Estimates, from a fitted model

Table. ML-estimated heat of formation [eV per atom].
LaCo3 intermetallic | -0.10
scandium oxide (ScO2) | -3.31
tungsten lead oxide (WPb3O6) | -1.62
Cu2Sn | -0.05
PTa9O25 | -3.01
rubidium iron bromide (RbFeBr4) | -1.17
NH4Co(SO4)2 (P321, trigonal) | -1.21
OsIn2 intermetallic | 0.01
zinc carbide (ZnC2) | 0.43
EuCu intermetallic | -0.17
calcium tantalum technetium oxide (Ca2Ta2Tc2O11) | -2.70
La2Pb | -0.64
KSb6Ru | -0.23
CaAlSi4ClO10 | -3.19
Mn2VIn intermetallic | -0.14
CoCu3 intermetallic | 0.07
HfGaCu2 intermetallic | -0.37
lithium cerium selenide (LiCeSe2) | -1.98
ordered LaSe1.75S0.25 | -1.95
Lu2Ti2Se7 | -1.54
Si4As15 | -0.07
Na3AlN2 | -0.61
V0.9Cr2.1Ga intermetallic | -0.17
Nd3Hf4Ni8 | -0.46